ML estimates for real and hypothetical materials (not simulated directly):

ML-r²SCAN run on thulium silver tungsten oxide (TmAgW₂O₈) (C2/m), neutral missing O atom (v_O), O-rich chemical potentials finished: E_form = 4.63 eV
ML-r²SCAN run on copper ruthenium oxide (Cu₂RuO₄) (P3̄m1), neutral missing Ru atom (v_Ru), Ru-rich chemical potentials finished: E_form = 3.36 eV
ML-r²SCANh run on barium aluminum telluride (Ba₂Al₂Te₅) (Pc), neutral missing Te atom (v_Te), Te-rich chemical potentials finished: E_form = 2.29 eV
ML-r²SCAN+rVV10 run on PtOS (Pca21), neutral S vacancy, S-rich finished: E_form = 2.50 eV
ML-r²SCAN run on Al2Ti5N3 (R-3m), neutral N vacancy, N-rich finished: E_form = 3.92 eV
ML-r²SCAN run on Zr-V-Cu compound Zr₃V₃Cu (Fd3̄m), neutral missing Cu atom (Va_Cu), Cu-rich chemical potentials finished: E_form = 1.67 eV
ML-r²SCAN+rVV10 run on zinc phosphide (ZnP) (Pbca), neutral missing P atom (v_P), P-rich chemical potentials finished: E_form = 2.39 eV
ML-r²SCAN run on lithium zinc carbide (Li₁₃Zn₁₁C₁₂) (Pmm2), neutral missing C atom (v_C), C-rich chemical potentials finished: E_form = 1.64 eV
ML-r²SCAN run on lithium phosphate (Pmn2₁), neutral missing O atom (v_O), O-rich chemical potentials finished: E_form = 5.58 eV
ML-r²SCAN run on Y2BTe4 (Pm), neutral Te vacancy, Te-rich finished: E_form = 2.39 eV
ML-r²SCAN+rVV10 run on La3Pt3Bi4 (P-1), neutral Pt vacancy, Pt-rich finished: E_form = 1.10 eV
ML-r²SCAN run on Ti₃VGe₂C₂ (P3m1), neutral missing C atom (Va_C), C-rich chemical potentials finished: E_form = 2.61 eV
ML-r²SCAN run on Ni-Cu-Y compound Ni₂CuY₃ (P3̄m1), neutral missing Cu atom (v_Cu), Cu-rich chemical potentials finished: E_form = 0.54 eV
ML-r²SCAN run on Mg-Ag-Au compound Mg₈AgAu₂ (Immm), neutral missing Mg atom (v_Mg), Mg-rich chemical potentials finished: E_form = 0.80 eV
ML-r²SCAN run on La₃Y₅MgRuPt₂ (Cmmm), neutral missing La atom (v_La), La-rich chemical potentials finished: E_form = 1.90 eV
ML-r²SCAN run on Sc-Ir-Ga compound ScIr₂Ga (Fm3̄m), neutral missing Ir atom (v_Ir), Ir-rich chemical potentials finished: E_form = 0.73 eV